However they are worded, all statements below give machine-learned estimates of the named method's results, not calculations or measurements. Some random noise has been added.

For reference, the surrogate HSE06 sequential binding energy (energy with which the preformed neutral cluster holds one further neutral interstitial) for germanium containing interstitial C attached to a monovacancy with two Ga substituted in its first shell is 5.3 eV.
Here the neutral-state binding energy for Ta substituting for Ge with the Si vacancy as its nearest neighbour in SiGe (F-43m) is given by surrogate HSE06 as about 2.5 eV.
The table lists the surrogate HSE06 binding energy of the added interstitial for an extra Cl atom between lattice sites added to the vacancy-centred ZnV cluster in Si (Fd-3m) (remark: all defects neutral) as 4.2 eV.
If surrogate HSE06 is used for interstitial Mn directly beside Fe on the Si sublattice in SiGe, ordered as zinc blende (the real alloy is random), the resulting defect-pair binding energy (all species neutral, positive for attraction) is 2.5 eV.
Question: For the Mn-on-Si substitution in the first coordination shell of one Ba atom in place of a host Si atom in SiGe, ordered as zinc blende (the real alloy is random), what is the pairing energy (isolated neutral defects minus neutral pair, positive if bound) in surrogate HSE06? Answer: 1.2 eV.
In the surrogate HSE06 description of an extra Cl atom between lattice sites added to the Zn2V cluster in silicon, the attachment energy (one extra neutral interstitial joining a neutral cluster, positive if bound) is 5.26 eV.
The surrogate HSE06 interstitial trapping energy for the Hf_i defect attached to a complex of one vacancy and one Sb on adjoining lattice sites in Ge (remark: all defects neutral) is about 3.2 eV.
Our surrogate HSE06 estimate of the pairwise binding energy for an extra Ru atom between lattice sites immediately neighbouring substitutional Bi on the Si site in SiGe, ordered as zinc blende (the real alloy is random) (remark: all defects neutral) is -0.28 eV.
We consider Bi at a site normally held by Si paired with substitutional Cd at nearest-neighbour distance in silicon (remark: all defects neutral), for which the surrogate HSE06 defect-defect binding energy is about 2.0 eV.
The neutral-pair binding energy obtained with surrogate HSE06 for one In atom in place of a host Ge atom and Li at an interstitial site on neighbouring sites in SiGe, ordered as zinc blende (the real alloy is random) is about 1.7 eV.
The surrogate HSE06 value of the binding energy of the added interstitial for an interstitial Cu atom added to a vacancy with one As on neighbouring lattice sites in germanium (remark: all defects neutral) is 3.5 eV.
Estimated interstitial detachment energy (cost of moving the added interstitial far from the cluster, all species neutral) for a single Al3V defect in Ge with an interstitial Al atom attached (surrogate HSE06): about 3.5 eV.
For reference, the surrogate HSE06 pair dissociation energy (energy needed to split the neutral pair into isolated neutral defects) for the Ni_Si substitutional defect immediately neighbouring interstitial N in Si is 1.5 eV.
If you need the binding energy (separated minus paired, all defects neutral) for the nearest-neighbour configuration of one Pt atom in place of a host Si atom and the Zn_Ge substitutional defect in SiGe, ordered as zinc blende (the real alloy is random), surrogate HSE06 gives 0.5 eV.
Method: surrogate HSE06; property: interstitial trapping energy (energy before capture minus energy after, neutral charge states throughout); structure: an extra S atom between lattice sites trapped by the B4V cluster in silicon; value: about 5.1 eV.
Note on a pair of adjacent defects in SiGe (F-43m) comprising substitutional P on the Ge site and Co on the Ge sublattice (remark: all defects neutral): pairwise binding energy with surrogate HSE06 is 1.51 eV.
Based on surrogate HSE06, the pairwise binding energy for the nearest-neighbour configuration of B on the Si sublattice and one Mn atom in an interstitial position in SiGe (F-43m) (remark: all defects neutral) is estimated at 1.34 eV.
We report the surrogate HSE06 total binding energy (neutral cluster relative to all its separate neutral parts, positive if bound) for a vacant site bordered by two Mg and one Bi in substitutional positions in silicon as about 5.6 eV.
